* BaPt$_{5}$Ge$_{2}$ in P4/mbm: ML-DFT (r2SCAN) estimated energy band gap 0.00 eV
* YAuPd in Pnma, (121) slab: ML-DFT (r2SCAN) r²SCAN adsorption energy of OOH 1.90 eV
* Zr$_{17}$Be$_{3}$N$_{5}$ in P$\bar{1}$, (20$\bar{1}$) slab: ML-DFT (r2SCAN) workfunction 3.75 eV
* In0.0625Ga0.9375As/GaAs on InP(001): ML-HSE06 with spin–orbit coupling (remark: this method failed a lab check) ΔE$_{c}$ (GaAs relative to In$_{0.0625}$Ga$_{0.9375}$As) 0.07 eV
* bilayer PdMoTe4: ML-r2SCAN+rVV10 (remark: this method failed a lab check) ideal work of separation 0.404 J m⁻²
* monazite-type BiAsO$_{4}$: ML-DFT (r2SCAN) (remark: without LO-TO splitting) ω$_{max}$(Γ) 865 1/cm
* a-Si$_{21}$B$_{53}$N$_{26}$ (1.882 g/cc): ML-r2SCAN+rVV10 (remark: a learned potential made the glass) elastic modulus 119 GPa
* Te in P3121, As on Te's site, in the growth that favours it most: ML-r2SCAN+rVV10 with HSE06 band edges (remark: further charges may be stable) defect formation enthalpy with the Fermi energy at midgap 0.22 eV
* YTaPd$_{2}$Sn$_{2}$ in P6$_{3}$/mmc: ML-DFT (r2SCAN) (remark: without LO-TO splitting) ω$_{max}$(Γ) 200 1/cm
* monolayer HfS2 on VN(100): ML-r2SCAN+rVV10 with HSE06 band edges (remark: this method failed a lab check) n-type SBH 0.26 eV
* Ge (111) covered by SrIn$_{2}$O$_{4}$ (100): ML-r2SCAN+rVV10 with HSE06 band edges ΔE$_{v}$ (SrIn$_{2}$O$_{4}$ relative to Ge) -3.12 eV
* GaSb/In$_{0.1875}$Al$_{0.8125}$As heterojunction, strained to GaSb (001): ML-HSE06 with spin–orbit coupling (remark: this method failed a lab check) ΔE$_{c}$ (In$_{0.1875}$Al$_{0.8125}$As relative to GaSb) -0.05 eV